1. Dy15Al6Ga4 (space group R-3m, rhombohedral): ML-r2SCAN imaginary part of the interband dielectric function at 1 eV 39.1